Estimated by a model fitted to DFT

Q: What does estimated r2SCAN+rVV10 give for a Cmcm Nb$_2$B$_3$(010)/P$\bar{6}$m2 LiPd(0001) stack?
A: The work per unit area to separate the interface into two free surfaces is 3.91 J/m2.

Q: What does estimated r2SCAN+rVV10 give for an I4/mmm Na$_2$HgO$_2$(001)/Pnma Sr$_2$Si(100) stack?
A: The work per unit area to separate the interface into two free surfaces is 0.8 J/m2.

Q: What does estimated r2SCAN+rVV10 give for a P6$_3$/mmc Zr$_2$InN(0001)/I4/mcm Nb$_5$Ge$_3$(101) stack?
A: The work per unit area to separate the interface into two free surfaces is 3.85 J/m2.

Q: What does estimated r2SCAN+rVV10 give for a P4$_2$/mnm TaO$_2$(100)/Fm$\bar{3}$m NaF(100) stack (remark: this method failed a lab check: work of separation)?
A: The work per unit area to separate the interface into two free surfaces is 0.44 J/m2.

Q: What does estimated r2SCAN+rVV10 give for Pnma HfSi(210) on P21/m TiS3(001) (remark: this method failed a lab check: work of separation)?
A: The work per unit area to separate the interface into two free surfaces is 1.22 J/m2.

Task: estimate the estimated r2SCAN+rVV10 result for a Pm$\bar{3}$m FeRh(111)/Im$\bar{3}$m Ra(110) stack.
Answer: work per unit area to separate the interface into two free surfaces 2.12 J/m2

Q: What does estimated r2SCAN+rVV10 give for the Rh(111)/TiO$_2$(001) (brookite type) interface (remark: this method failed a lab check: a work of adhesion's change between two substrates)?
A: The reversible work per unit area to separate the interface into two free surfaces is 1.45 J/m2.

Q: What does estimated r2SCAN+rVV10 give for P4mm PbTiO3(100) on F-43m ZnSe(110)?
A: The work per unit area to separate the interface into two free surfaces is 0.58 J/m2.